According to an ML model of a dielectric-dependent hybrid+SOC, the junction between YAlxIn1−xO3 (x = 0.5) and AgNbO3 (substrate: SrTiO3(001)) (remark: this method failed a lab check) has a hole barrier from the first layer into the second layer of -1.15 eV.
According to an ML model of a dielectric-dependent hybrid+SOC, the junction between BaHfxSn1−xO3 (x = 0.25) and LaxBi1−xYO3 (x = 0.5) (substrate: Sr0.5Pb0.5HfO3(001)) (remark: this method failed a lab check) has a hole barrier from the first layer into the second layer of -1.60 eV.
At the ML model of a dielectric-dependent hybrid+SOC level, the junction between BaTixGe1−xO3 (x = 0.5) and KTaO3 (substrate: KTaO3(001)) (remark: this method failed a lab check) shows a hole barrier from the first layer into the second layer of 0.31 eV.
According to an ML model of a dielectric-dependent hybrid+SOC, β-Al0.5In0.5GaO3/β-In0.5Ga1.5O3 on β-Al0.75In0.5Ga0.75O3(010) (remark: this method failed a lab check) has a hole barrier from the first layer into the second layer of 0.15 eV.
According to an ML model of a dielectric-dependent hybrid+SOC, the junction between Ba0.5Pb0.5Ti0.75Ge0.25O3 and NaSbO3 (substrate: KTaO3(001)) (remark: this method failed a lab check) has a hole barrier from the first layer into the second layer of 1.37 eV.
According to an ML model of a dielectric-dependent hybrid+SOC, the junction between KTaxNb1−xO3 (x = 0.5) and NaSbO3 (substrate: Ba0.5Sr0.5TiO3(001)) (remark: this method failed a lab check) has a hole barrier from the first layer into the second layer of 0.52 eV.
According to an ML model of a dielectric-dependent hybrid+SOC, the junction between Sr0.5Pb0.5Ti0.75Ge0.25O3 and KTaO3 (substrate: Sr0.5Pb0.5Zr0.75Ge0.25O3(001)) (remark: this method failed a lab check) has a hole barrier from the first layer into the second layer of 0.78 eV.
At the ML model of a dielectric-dependent hybrid+SOC level, KTa0.5Sb0.5O3/LaScO3 on SrHfO3(001) (remark: this method failed a lab check) shows a hole barrier from the first layer into the second layer of -0.25 eV.
At the ML model of a dielectric-dependent hybrid+SOC level, the junction between SrxPb1−xTiO3 (x = 0.5) and Na0.5Ag0.5Nb0.25Sb0.75O3 (substrate: Sr0.5Pb0.5Zr0.25Ti0.75O3(001)) (remark: this method failed a lab check) shows a hole barrier from the first layer into the second layer of 0.79 eV.
According to an ML model of a dielectric-dependent hybrid+SOC, the junction between BaHfxTi1−xO3 (x = 0.75) and BaxPb1−xTiO3 (x = 0.5) (substrate: Ba0.5Ca0.5HfO3(001)) (remark: this method failed a lab check) has a hole barrier from the first layer into the second layer of -0.90 eV.
At the ML model of a dielectric-dependent hybrid+SOC level, the junction between LaScO3 and LaAlxGa1−xO3 (x = 0.25) (substrate: SrSnO3(001)) (remark: this method failed a lab check) shows a hole barrier from the first layer into the second layer of -0.13 eV.
At the ML model of a dielectric-dependent hybrid+SOC level, LaAl0.5Sc0.5O3/Sr0.5Pb0.5Zr0.25Hf0.75O3 on PbHfO3(001) (remark: this method failed a lab check) shows a hole barrier from the first layer into the second layer of -0.75 eV.
According to an ML model of a dielectric-dependent hybrid+SOC, the junction between SrZrxHf1−xO3 (x = 0.25) and NaSbO3 (substrate: NaTa0.5Sb0.5O3(001)) (remark: this method failed a lab check) has a hole barrier from the first layer into the second layer of 0.65 eV.
At the ML model of a dielectric-dependent hybrid+SOC level, β-In0.25Ga1.75O3/β-Al1.5Ga0.5O3 on β-Ga2O3(−201) (remark: this method failed a lab check) shows a hole barrier from the first layer into the second layer of 0.50 eV.
According to an ML model of a dielectric-dependent hybrid+SOC, the junction between PbTiO3 and LaGaO3 (substrate: CaTiO3(001)) (remark: this method failed a lab check) has a hole barrier from the first layer into the second layer of 1.47 eV.
At the ML model of a dielectric-dependent hybrid+SOC level, the junction between LaAlxLu1−xO3 (x = 0.5) and BaHfxSn1−xO3 (x = 0.5) (substrate: PbZr0.5Hf0.5O3(001)) (remark: this method failed a lab check) shows a hole barrier from the first layer into the second layer of 0.73 eV.
According to an ML model of a dielectric-dependent hybrid+SOC, the junction between BaxSr1−xZrO3 (x = 0.5) and BiLuO3 (substrate: KNb0.5Sb0.5O3(001)) (remark: this method failed a lab check) has a hole barrier from the first layer into the second layer of -1.45 eV.
According to an ML model of a dielectric-dependent hybrid+SOC, the junction between BaSnO3 and LaScO3 (substrate: Ba0.5Pb0.5Zr0.5Ge0.5O3(001)) (remark: this method failed a lab check) has a hole barrier from the first layer into the second layer of -0.63 eV.
At the ML model of a dielectric-dependent hybrid+SOC level, β-Al1.25In0.5Ga0.25O3/β-Al0.25In0.25Ga1.5O3 on β-In0.25Ga1.75O3(010) (remark: this method failed a lab check) shows a hole barrier from the first layer into the second layer of -0.18 eV.
According to an ML model of a dielectric-dependent hybrid+SOC, the junction between YxBi1−xScO3 (x = 0.5) and SrxPb1−xSnO3 (x = 0.5) (substrate: Ba0.5Pb0.5GeO3(001)) (remark: this method failed a lab check) has a hole barrier from the first layer into the second layer of 0.55 eV.
At the ML model of a dielectric-dependent hybrid+SOC level, the junction between SrZrO3 and BaSnO3 (substrate: Ba0.5Pb0.5TiO3(001)) (remark: this method failed a lab check) shows a hole barrier from the first layer into the second layer of 0.21 eV.
At the ML model of a dielectric-dependent hybrid+SOC level, the junction between SrHfO3 and KNbO3 (substrate: SrTiO3(001)) (remark: this method failed a lab check) shows a hole barrier from the first layer into the second layer of -0.25 eV.
At the ML model of a dielectric-dependent hybrid+SOC level, the junction between KTaO3 and KSbO3 (substrate: BaZrO3(001)) (remark: this method failed a lab check) shows a hole barrier from the first layer into the second layer of 0.11 eV.
At the ML model of a dielectric-dependent hybrid+SOC level, the junction between KTaxNb1−xO3 (x = 0.25) and SrxPb1−xZrO3 (x = 0.5) (substrate: SrTiO3(001)) (remark: this method failed a lab check) shows a hole barrier from the first layer into the second layer of -1.13 eV.